orthorhombic ordered W<sub>0.5</sub>Mo<sub>0.5</sub>S<sub>2</sub> (Cmm2, no. 35), hydrogen interstitial, in the growth limit that most favours this defect; ML-r2SCAN+rVV10 with HSE06 band edges (remark: further charges may be stable); formation energy E<sub>f</sub> of the defect with charge -1 for a Fermi level at the top of the valence band 3.42 eV
YBi3Se6 (P21/m), Y vacancy, in the growth that favours it most; ML-r2SCAN+rVV10 with HSE06 band edges (remark: further charges may be stable); formation energy E<sub>f</sub> of the defect with charge -1 for a Fermi level at the top of the valence band 2.08 eV